Surrogate-model predictions

Crystal & Case & Method & Remark & Result \\
\hline
monoclinic Ga2O3 & P occupying one O site paired with Ag at a site normally held by Ga at nearest-neighbour distance & ML-predicted HSE06 & shallow levels aren't counted & -1/-2 level below the conduction band minimum 0.79 eV \\
monoclinic HfO2 & one Ca atom in place of a host Hf atom and the Ca-on-Hf substitution on neighbouring sites & ML-HSE06 & shallow levels aren't counted & depth of the +1/0 level below the CBM 5.35 eV \\
4H-SiC & substitutional calcium on the silicon sublattice next to interstitial lithium & estimated HSE06 & shallow levels aren't counted & E_C − ε(0/-1) 2.16 eV \\
hexagonal GaN & substitutional Br on the N site as a nearest neighbour of one Sc atom in place of a host Ga atom & estimated HSE06 & shallow levels aren't counted & CBM-referenced depth of ε(+2/0) 0.32 eV \\